Surrogate-model predictions

When Cd on Hf's site next to Sc on Hf's site in monoclinic HfO2 (P21/c) is calculated with surrogate DFT-HSE06, the binding energy (Cd_Hf (q = +1) + Sc_Hf (q = 0) -> (Cd_Hf-Sc_Hf) (q = +1), positive if bound) is 0.68 eV.

We ran ML-DFT-HSE06 on S on O's site next to interstitial Na in rutile GeO2 (P42/mnm) and found that its binding energy (neutral defects, positive if bound) is 0.14 eV.

We ran estimated DFT-HSE06 on the aluminum-arsenic pair (Al_Zr–As_Zr) in HZO (HfZrO₄) (Pc) (long-range-ordered alloy) and found that its binding energy (Al_Zr (q = +1) + As_Zr (q = +1) -> (Al_Zr-As_Zr) (q = +2), positive if bound) is 0.41 eV.

We ran ML-predicted DFT-HSE06 on the carbon-tungsten pair (C_P–W_In) in zinc blende indium(III) phosphide (F4̄3m) and found that its binding energy (C_P (q = -1) + W_In (q = +2) -> (C_P-W_In) (q = +1), positive if bound) is 0.87 eV.

We ran ML-DFT-HSE06 on the titanium-yttrium pair (Ti_Si–Y_Si) in beta-silicon nitride and found that its binding energy (Ti_Si (q = 0) + Y_Si (q = +1) -> (Ti_Si-Y_Si) (q = +1), positive if bound) is 0.43 eV.

When the nitrogen-sulfur pair (N_O–S_O) in rhombohedral LAO is calculated with ML-DFT-HSE06, the binding energy (N_O (q = -1) + S_O (q = 0) -> (N_O-S_O) (q = -1), positive if bound) is 0.09 eV.

We ran surrogate DFT-HSE06 on the lithium-nitrogen pair (Li_Si–N_Si) in diamond cubic silicon and found that its binding energy (Li_Si (q = -1) + N_Si (q = +1) -> (Li_Si-N_Si) (q = 0), positive if bound) is 2.29 eV.

We ran ML-DFT-HSE06 on Li on Ga's site next to Te on As's site in zinc-blende GaAs (F-43m) and found that its binding energy (Li_Ga (q = -1) + Te_As (q = +1) -> (Li_Ga-Te_As) (q = 0), positive if bound) is 0.77 eV.

We ran ML-predicted DFT-HSE06 on the beryllium-potassium pair (Be_Ge–Kᵢ) in zinc blende SiGe (long-range-ordered alloy) and found that its binding energy (neutral defects, positive if bound) is 1.97 eV.

We ran ML-predicted DFT-HSE06 on Na on Si's site next to Te on C's site in 4H-SiC (P63mc) and found that its binding energy (Fermi level at the valence band maximum, positive if bound) is 1.53 eV.

We ran ML-estimated DFT-HSE06 on the titanium-potassium pair (Ti_Ga–Kᵢ) in wurtzite gallium(III) nitride and found that its binding energy (Fermi level at the conduction band minimum, positive if bound) is 0.21 eV.

We ran surrogate DFT-HSE06 on the sulfur-beryllium pair (S_O–Beᵢ) in magnesia (MgO) (Fm3̄m) and found that its binding energy (S_O (q = 0) + Beᵢ (q = +2) -> (S_O-Beᵢ) (q = +2), positive if bound) is 0.27 eV.

We ran estimated DFT-HSE06 on the magnesium-oxygen pair (Mg_Si–O_Hf) in hafnon (hafnium orthosilicate) and found that its binding energy (Mg_Si (q = 0) + O_Hf (q = +2) -> (Mg_Si-O_Hf) (q = +2), positive if bound) is 1.99 eV.

We ran ML-DFT-HSE06 on the yttrium-oxygen pair (Y_Zr–Oᵢ) in monoclinic zirconium dioxide (P2₁/c) and found that its binding energy (Y_Zr (q = 0) + Oᵢ (q = +2) -> (Y_Zr-Oᵢ) (q = +2), positive if bound) is 0.77 eV.

When the silver-boron pair (Ag_In–B_In) in bixbyite indium(III) oxide is calculated with ML-DFT-HSE06, the binding energy (Ag_In (q = -1) + B_In (q = 0) -> (Ag_In-B_In) (q = -1), positive if bound) is 0.55 eV.

We ran ML-DFT-HSE06 on the beryllium-lithium pair (Be_C–Liᵢ) in carbon (C) (Fd3̄m) and found that its binding energy (Be_C (q = -1) + Liᵢ (q = +1) -> (Be_C-Liᵢ) (q = 0), positive if bound) is 2.87 eV.